# ML estimates for materials that may not exist (not first-principles results)

When CaTe (Fm-3m) is calculated with ML-r²SCAN and r²SCAN+rVV10, the static relative permittivity is 11.0.
When Bi39In39OZn(001) (#6) is calculated with ML-RPBE, the hydrogen adsorption energy calculated with the RPBE functional is -0.30 eV.
When β-In0.25Ga1.75O3/β-Al0.75Ga1.25O3 on β-In0.25Ga1.75O3(−201) is calculated with an ML model of a dielectric-dependent hybrid with spin–orbit coupling (remark: this method failed a lab check), the E_c(β-Al0.75Ga1.25O3) - E_c(β-In0.25Ga1.75O3) is 0.55 eV.
We ran ML-r²SCAN+rVV10 on amorphous W70Te30 oxynitride with 36% N (remark: a learned potential made the glass) and found that its volumetric mass density is 6.62 g/cc.
We ran ML-r²SCAN+U, with HSE06's ε∞ on B2FeGeO6 (#2) and found that its static relative permittivity is 8.8.
When ML ZrS3 supported on VTe2 is calculated with ML-r²SCAN+rVV10 with HSE06 band edges (remark: this method failed a lab check), the Schottky barrier to the conduction band is 0.27 eV.
When a-In–Mg–W–Ge–O (23 at.% In, 9.7 at.% Mg, 4.3 at.% W, 1.9 at.% Ge and 61 at.% O) is calculated with ML-r²SCAN+rVV10 (remark: a learned potential made the glass), the volumetric mass density is 6.20 g/cc.
We ran ML-r²SCAN+rVV10 on Rb2Te (Fm-3m) (remark: without LO-TO splitting) and found that its highest Γ-point phonon frequency is 105 cm^-1.
When BaO7P2Pb (#62) is calculated with ML-DD-r²SCANH with spin-orbit coupling, the estimated band gap is 7.19 eV.
We ran ML-r²SCAN+rVV10 on the Ag–Y antisite pair in AgSe2Y (#122) (charge: 0) and found that its antisite pair formation energy (nearby sites) is 1.15 eV.
We ran ML-r²SCAN with HSE06's shift on amorphous Hf63Ge37 oxide (remark: a learned potential made the glass; this method failed a lab check) and found that its estimated E_Tauc is 5.20 eV.
When PdSnTe(010) (#29) is calculated with ML-r²SCAN+rVV10, the E_surf is 0.65 J m⁻².